Estimated by a model fitted to DFT

| compound | theory | remark | work of separation [J m-2] |
|---|---|---|---|
| cubic Mo(110) deposited on tetragonal Hf2Ge(101) | ML-estimated r²SCAN+rVV10 | - | 4.45 |
| cubic Cu(100) deposited on cubic PbTe(110) | ML-estimated r²SCAN+rVV10 | this method failed a lab check: work of separation | 1.28 |
| orthorhombic Co2Si(100) deposited on orthorhombic FeAl6(111) | ML-estimated r²SCAN+rVV10 | - | 4.47 |
| cubic ZrW2(111) deposited on hexagonal Ti(0001) | ML-estimated r²SCAN+rVV10 | - | 5.68 |
| tetragonal CdZnTe2(100) [zincblende (110)] deposited on tetragonal CoF2(100) | ML-estimated r²SCAN+rVV10 | - | 0.56 |
| hexagonal CdBr2(0001) [4H polytype] deposited on trigonal Ge2As2Te5(0001) | ML-estimated r²SCAN+rVV10 | - | 0.26 |
| tetragonal Ta3B2(100) deposited on tetragonal Bi2O2Se(103) | ML-estimated r²SCAN+rVV10 | this method failed a lab check: work of separation | 2.54 |
| tetragonal PbTiO3(100) deposited on trigonal SrSb2O6(10-11) | ML-estimated r²SCAN+rVV10 | - | 1.2 |
| P63/mcm Zr5Si3(10-10) on I41/amd Mo2N(100) | ML-estimated r²SCAN+rVV10 | - | 3.59 |
| Os(0001)/baddeleyite-type HfO2(111) interface | ML-estimated r²SCAN+rVV10 | this method failed a lab check: a work of adhesion's change between two substrates | 1.54 |
| cubic SrMg(100) deposited on hexagonal YB2(11-20) | ML-estimated r²SCAN+rVV10 | - | 2.1 |
| P4mm PbTiO3(100) on Pnma ThSe2(100) | ML-estimated r²SCAN+rVV10 | - | 0.45 |
| hexagonal Co(0001) deposited on trigonal CaMg2N2(0001) | ML-estimated r²SCAN+rVV10 | this method failed a lab check: work of separation | 1.35 |
| cubic TaC(100) deposited on tetragonal CuAlTe2(110) | ML-estimated r²SCAN+rVV10 | this method failed a lab check: work of separation | 0.76 |
| tetragonal Ta2Si(211) deposited on hexagonal WN(0001) | ML-estimated r²SCAN+rVV10 | - | 5.89 |
| orthorhombic ZrGe(010) deposited on hexagonal Nb2AlC(0001) | ML-estimated r²SCAN+rVV10 | - | 3.76 |
| hexagonal WC(10-10) deposited on hexagonal MoSe2(0001) | ML-estimated r²SCAN+rVV10 | this method failed a lab check: work of separation | 0.49 |
| cubic YbIn(110) deposited on hexagonal Na3Sb(10-10) | ML-estimated r²SCAN+rVV10 | this method failed a lab check: work of separation | 0.65 |
| Co(0001)/V-terminated V3Si(001) interface | ML-estimated r²SCAN+rVV10 | this method has passed no lab check, and failed one on pairs that react | 4.14 |
| CuZn(110)/LaPO4(001) interface | ML-estimated r²SCAN+rVV10 | this method failed a lab check: a work of adhesion's change between two substrates | 0.63 |
| Pm-3m LiTl(100) on P63/mmc PdTe(10-11) | ML-estimated r²SCAN+rVV10 | - | 1.63 |
| trigonal PtTe2(0001) deposited on orthorhombic Ca2GeO4(101) | ML-estimated r²SCAN+rVV10 | this method failed a lab check: work of separation | 0.44 |
| hexagonal La(0001) deposited on hexagonal TaGe2(0001) | ML-estimated r²SCAN+rVV10 | - | 2.81 |
| Cmcm Gd3NbO7(100) on I-42d CuAlS2(110) | ML-estimated r²SCAN+rVV10 | - | 1.76 |
| cubic Mo3Ge(111) deposited on cubic Fe(110) | ML-estimated r²SCAN+rVV10 | - | 4.48 |
| La(111)/La-terminated La2SiO5(010) interface | ML-estimated r²SCAN+rVV10 | this method failed a lab check: a work of adhesion's change between two substrates | 1.27 |
| P-6m2 WC(10-10) on F-43m AlSb(100) | ML-estimated r²SCAN+rVV10 | this method failed a lab check: work of separation | 2.49 |
| CuZn(110)/TiSi(001) interface | ML-estimated r²SCAN+rVV10 | this method has passed no lab check, and failed one on pairs that react | 2.74 |
| cubic ZrRh3(111) deposited on hexagonal Ti2GaN(0001) | ML-estimated r²SCAN+rVV10 | - | 5.35 |
| Pm-3m YbPd(110) on I-42d ZnSnAs2(110) | ML-estimated r²SCAN+rVV10 | this method failed a lab check: work of separation | 1.88 |
| rhombohedral Sb(0001) deposited on hexagonal MoP(0001) | ML-estimated r²SCAN+rVV10 | - | 2.53 |
| Pbam Ru5Si3(100) on P63mc GaN(10-10) | ML-estimated r²SCAN+rVV10 | this method failed a lab check: work of separation | 2.68 |